These calculated values have been blurred a little, so none is exact.

Using approximate r2SCAN, we find that the impurity segregation energy (interface minus bulk Si0.75Ge0.25) for an interfacial Sn_Ge or Sn_Si defect in the Si0.75Ge0.25/Si(110) heterostructure (1.19×10¹⁴ cm⁻²) (remark: the alloy is an ordered stand-in) is about 0.0 eV.
Approximate HSE06 predicts the impurity segregation energy (interface minus bulk GaN) for substitutional B on the Ga or In site at the In0.25Ga0.75N/GaN(0001) heterointerface (2.85×10¹⁴ cm⁻²) to be about -0.6 eV.
The predicted energy of segregation from the germanium interior to the interface for substitutional C on the Ge site at the GaAs/Ge(110) interface (1.46×10¹⁴ cm⁻²), using approximate HSE06, is -0.14 eV.
The impurity segregation energy (interface minus bulk Al0.5Ga0.5As) that approximate r2SCAN assigns to Se_As at the Al0.5Ga0.5As/GaAs(001) interface (1.56×10¹⁴ cm⁻²) is 0.00 eV.
Modelling the Ge/Si(111) heterostructure with an interfacial Ge or Si atom replaced by Zn (1.95×10¹⁴ cm⁻²) with approximate r2SCAN, one finds that the energy of segregation from the silicon interior to the interface is about -0.87 eV.
The approximate r2SCAN value of the impurity segregation energy (interface minus bulk Al0.5Ga0.5As) for substitutional Sc on the Al or Ga site at the Al0.5Ga0.5As/GaAs(001) heterointerface (1.56×10¹⁴ cm⁻²) is 0.09 eV.
We report the approximate HSE06 impurity segregation energy (interface minus bulk GaAs) for Bi_As at the AlAs/GaAs(001) interface (1.56×10¹⁴ cm⁻²) as 0.01 eV.
Next is F as an interstitial at the interface of In0.5Al0.5P on In0.5Ga0.5P(001) (1.55×10¹⁴ per cm²), where approximate HSE06 puts the impurity segregation energy (interface minus bulk In0.5Ga0.5P) at about -0.6 eV.
If approximate HSE06 is used for the Ge/Si(111) heterostructure with an interfacial Ge or Si atom replaced by Sb (1.95×10¹⁴ cm⁻²), the resulting energy of segregation from the silicon interior to the interface is 0.06 eV.
Approximate r2SCAN | substitutional Mg on the Al or Ga site at the Al0.25Ga0.75As/GaAs(001) heterointerface (0.78×10¹⁴ cm⁻²) | impurity segregation energy (interface minus bulk Al0.25Ga0.75As) | -0.03 eV
The energy of segregation from the silicon interior to the interface obtained with approximate HSE06 for the Ge/Si(111) heterostructure with an interfacial Ge or Si atom replaced by Zn (1.95×10¹⁴ cm⁻²) is about -0.87 eV.
Question: For the Ge/Si(111) heterostructure with an interfacial Ge or Si atom replaced by Al (1.95×10¹⁴ cm⁻²), what is the energy of segregation from the silicon interior to the interface in approximate r2SCAN? Answer: about -0.56 eV.
The approximate r2SCAN data give the impurity segregation energy (interface minus bulk In0.5Al0.5P) for Sc in place of Al, Ga or In at the interface of In0.5Al0.5P on In0.5Ga0.5P(001) (0.78×10¹⁴ per cm²) as -0.09 eV.
For Mg in place of Al or Ga at the interface of AlAs on GaAs(001) (0.78×10¹⁴ per cm²), we find the approximate r2SCAN impurity segregation energy (interface minus bulk AlAs) to be about -0.14 eV.
Turning to Na in an interfacial interstitial site of the GaAs/Ge(110) heterostructure (1.46×10¹⁴ cm⁻²), the approximate HSE06 impurity segregation energy (interface minus bulk GaAs) amounts to about -0.2 eV.
Result for Si in place of Ga or In at the interface of In0.5Ga0.5P on GaAs(001) (1.56×10¹⁴ per cm²), approximate HSE06 level, impurity segregation energy (interface minus bulk In0.5Ga0.5P): about 0.09 eV.
The approximate HSE06 prediction for the energy of segregation from the silicon interior to the interface of the Ge/Si(001) heterostructure with an interfacial Ge or Si atom replaced by C (1.69×10¹⁴ cm⁻²) is about -0.02 eV.
